Surrogate-model predictions

We ran ML-predicted HSE06 on the indium-molybdenum pair (In_{Hf}–Mo_{Hf}) in monoclinic hafnium(IV) oxide and found that its binding energy (positive if they attract) (between neutral defects) is 2.98 eV.